Surrogate-model predictions

Q: What does estimated r²SCAN+rVV10 give for C2/m TaTe2 (20-1) on a Pm-3n Nb3Ge (111) substrate?
A: The interfacial work of separation is 2.1 J m⁻².

Q: What does estimated r²SCAN+rVV10 give for P4132 Ta3Al2C (100) on an Im-3m Li (100) substrate?
A: The interfacial work of separation is 2.5 J m⁻².

Task: estimate the estimated r²SCAN+rVV10 result for Im-3m Ra(110) on Fm-3m LaH2(111).
Answer: interfacial work of separation 0.7 J m⁻²

Task: estimate the estimated r²SCAN+rVV10 result for I4/mcm CoSn2 (100) on a P63/mmc Mg (0001) substrate.
Answer: interfacial work of separation 1.5 J m⁻²

Q: What does estimated r²SCAN+rVV10 give for P63/mmc Ti2GaN (0001) on an I4/m Ga2Te5 (121) substrate (remark: this method failed a lab check: work of separation)?
A: The interfacial work of separation is 3.4 J m⁻².

Task: estimate the estimated r²SCAN+rVV10 result for P63/mmc PtSb (10-11) on a Fm-3m RbBr (100) substrate (remark: this method failed a lab check: work of separation).
Answer: interfacial work of separation 0.4 J m⁻²

Task: estimate the estimated r²SCAN+rVV10 result for P63/mmc Ti2GaN(0001) on Pnma TiSi(110).
Answer: interfacial work of separation 3.9 J m⁻²

Task: estimate the estimated r²SCAN+rVV10 result for Pm-3m YZn (100) on an I41/amd In2S3 (001) substrate (remark: this method failed a lab check: work of separation).
Answer: interfacial work of separation 3 J m⁻²

Task: estimate the estimated r²SCAN+rVV10 result for Fm-3m LiI(110) on P63/m Ba4Ta2O9(0001).
Answer: interfacial work of separation 0.3 J m⁻²

Task: estimate the estimated r²SCAN+rVV10 result for Im-3m Fe (100) on a P6/mmm YSi2 (10-11) substrate.
Answer: interfacial work of separation 3.5 J m⁻²

Task: estimate the estimated r²SCAN+rVV10 result for a Fe (110)/Zr-ended SrZrO3 (010) stack (remark: this method failed a lab check: a work of adhesion's change between two substrates).
Answer: interfacial work of separation 1.7 J m⁻²

Q: What does estimated r²SCAN+rVV10 give for R-3m PtCoO2 (0001) on a P4/mbm YB4 (001) substrate?
A: The interfacial work of separation is 4.8 J m⁻².